Machine-learning estimates, not calculations

ML-estimated r²SCAN+rVV10 gives the Fe(110)/B-terminated W$_2$B(001) interface (remark: this method has passed no lab check, and failed one on pairs that react) a work of separation W$_{sep}$ of 4.73 J/m^2.

ML-estimated r²SCAN+rVV10 gives CrB$_4$(100) with a FePd(101) overlayer a work of separation W$_{sep}$ of 4.09 J/m^2.

ML-estimated r²SCAN+rVV10 predicts that Sr$_2$B$_2$O$_5$(100) with a CrB$_4$(100) overlayer (remark: this method failed a lab check: work of separation) has a work of separation W$_{sep}$ of 1.68 J/m^2.

ML-estimated r²SCAN+rVV10 predicts that ZrSi$_2$(010) with a Ra(110) overlayer has a work of separation W$_{sep}$ of 1.93 J/m^2.

ML-estimated r²SCAN+rVV10 predicts that InGaO$_3$(10$\bar{1}$2) with a PtSe$_2$(0001) overlayer (remark: this method failed a lab check: work of separation) has a work of separation W$_{sep}$ of 0.42 J/m^2.

ML-estimated r²SCAN+rVV10 gives V$_3$S(101) with a Ta$_5$Ge$_3$(110) overlayer a work of separation W$_{sep}$ of 4.06 J/m^2.

ML-estimated r²SCAN+rVV10 gives the Hf(0001)/CaF$_2$(110) interface (remark: this method failed a lab check: a work of adhesion's change between two substrates) a work of separation W$_{sep}$ of 0.97 J/m^2.

ML-estimated r²SCAN+rVV10 gives CsF(100) with a PtGeSe(010) overlayer a work of separation W$_{sep}$ of 0.29 J/m^2.

ML-estimated r²SCAN+rVV10 predicts that Fd-3m Ti2C(100) on Pm-3m TiRe(100) has a work of separation W$_{sep}$ of 6.61 J/m^2.

ML-estimated r²SCAN+rVV10 gives NiGe(101) with a MoP(10$\bar{1}$0) overlayer a work of separation W$_{sep}$ of 2.48 J/m^2.

ML-estimated r²SCAN+rVV10 gives Cmcm CaTi2O4(001) on P63mc AlN(10-10) (remark: this method failed a lab check: work of separation) a work of separation W$_{sep}$ of 3.14 J/m^2.

ML-estimated r²SCAN+rVV10 predicts that PdCoO$_2$(01$\bar{1}$5) with a NbPd$_3$(001) overlayer has a work of separation W$_{sep}$ of 3.99 J/m^2.

ML-estimated r²SCAN+rVV10 predicts that P-6m2 NbN(10-10) on P4/nmm CaHBr(001) (remark: this method failed a lab check: work of separation) has a work of separation W$_{sep}$ of 0.24 J/m^2.

ML-estimated r²SCAN+rVV10 predicts that Cr$_2$O$_3$(01$\bar{1}$2) with a HfH$_2$(101) overlayer (remark: this method failed a lab check: work of separation) has a work of separation W$_{sep}$ of 2.29 J/m^2.

ML-estimated r²SCAN+rVV10 predicts that As$_2$O$_5$(100) with a Nb(100) overlayer (remark: this method failed a lab check: work of separation) has a work of separation W$_{sep}$ of 4.02 J/m^2.

ML-estimated r²SCAN+rVV10 gives TiB$_2$(10$\bar{1}$1) with a TaSi$_2$(0001) overlayer a work of separation W$_{sep}$ of 4.08 J/m^2.

ML-estimated r²SCAN+rVV10 gives Nb$_3$Se$_4$(10$\bar{1}$0) with a Co$_2$Si(100) overlayer a work of separation W$_{sep}$ of 2.41 J/m^2.

ML-estimated r²SCAN+rVV10 predicts that Pm-3m TmAu(111) on F-43m BAs(110) (remark: this method failed a lab check: work of separation) has a work of separation W$_{sep}$ of 2.14 J/m^2.

ML-estimated r²SCAN+rVV10 gives CaF$_2$(111) with a MgNb$_2$O$_6$(010) overlayer a work of separation W$_{sep}$ of 0.79 J/m^2.

ML-estimated r²SCAN+rVV10 predicts that Bi$_2$Al$_4$O$_9$(010) with a CaF$_2$(110) overlayer has a work of separation W$_{sep}$ of 0.48 J/m^2.

ML-estimated r²SCAN+rVV10 gives PdSe$_2$(001) with a Co$_2$MnGe(110) overlayer (remark: this method failed a lab check: work of separation) a work of separation W$_{sep}$ of 1.65 J/m^2.

ML-estimated r²SCAN+rVV10 gives HfSi(210) with a Pd$_7$Se$_4$(010) overlayer a work of separation W$_{sep}$ of 2.64 J/m^2.

ML-estimated r²SCAN+rVV10 predicts that Pt(001) on B-ended NbB2(0001) (aluminium diboride structure) (remark: this method has passed no lab check, and failed one on pairs that react) has a work of separation W$_{sep}$ of 4.66 J/m^2.

ML-estimated r²SCAN+rVV10 gives P21/m Nb2Se3(10-1) on Fm-3m CdO(100) (remark: this method failed a lab check: work of separation) a work of separation W$_{sep}$ of 1 J/m^2.